Machine-learning estimates, not calculations

compound; symmetry; case; method; remark; result
indium gallium zinc oxide; No. 10; P_O–Nb_In pair, alloy in an ordered configuration; ML-HSE06; -; association energy (> 0 is attractive) for (Nb_In–P_O)^{+7} from Nb_In^{+2} + P_O^{+5} -2.06 eV
tetragonal SrTiO3; I4/mcm; Al on Sr's site next to Ge on Sr's site; surrogate HSE06; shallow levels aren't counted; (+1/−1) level relative to the valence band maximum 3.31 eV
bixbyite In2O3; Ia-3; vacancy of In next to a vacancy of In; ML-predicted HSE06; -; association energy (> 0 is attractive) for E_F at midgap 1.31 eV
wurtzite zinc monoxide; -; interstitial Si diffusion, charge state +2; ML-estimated r2SCAN; -; migration barrier 0.99 eV
monoclinic hafnium(IV) oxide; -; K_i–F_i pair; ML-predicted HSE06; -; association energy (> 0 is attractive) for (F_i–K_i)^{0} from F_i^{-1} + K_i^{+1} 0.68 eV
C; Fd-3m; Au on C's site next to a vacancy of C; estimated HSE06; shallow levels aren't counted; (+1/0) level relative to the valence band maximum 0.82 eV
quartz (silicon(IV) oxide); No. 154; C_i–Te_O pair; surrogate HSE06; -; association energy (> 0 is attractive) for neutral pair from neutral constituents 1.61 eV
ZnSe; F-43m; S migration by the interstitial mechanism, zinc-blende, charge +2; ML-r2SCAN; -; migration barrier 0.78 eV